Estimates, from a fitted model

Columns: ML-estimated bulk modulus B [GPa]; ML-estimated Debye temperature [kelvins]; ML-estimated fusion temperature [K]
SbBrO: 25.0 170 660
CoN1.5Sn1.5: 128 390 1200
YbBr12: 8.8 100 380
V4Cu2O: 198 420 1600
La0.25Pr0.75N: 124 370 2200
AlIO: 28.7 240 1200
Rb2SrRu2C10O14: 24.7 270 840
SrZr2Ge2Te9: 29.8 180 1200
Fe5Sn4: 89 300 1200
Na24C136: 105 590 1600
Li2Mg(CO3)2: 70 600 1000
La2Gd3Bi6I3O15: 72 250 1600
Fe0.87Rh1.13: 198 370 1700
TiTe3: 40.8 190 1200
Rb3Sb2Cl9: 14.7 170 810
Ga2Mo2O: 143 360 1400
InRu: 166 320 1800
LaCl3O12 (P63/m): 36.0 290 530
DyFe4As12: 124 410 1400
KB3: 67 650 1800
Ca6GeO8 (Fm-3m): 118 600 2300
Dy4FeAs12: 87 310 1400
La2HgS4: 64 220 1600
Zr0.55Ta0.45C: 273 650 3700
Ti2In: 108 360 1700
Lu2Be3Al2Ge6O21: 154 520 1800
MoSCl4: 11.3 160 420
trigonal MnPd14 (P3m1): 182 270 1700
SrNi0.1Fe3.9Sb12: 89 290 1100
K6Te3ICl19: 15.2 160 770
LiYH4: 51 580 1000
Ni2HO4: 136 480 1200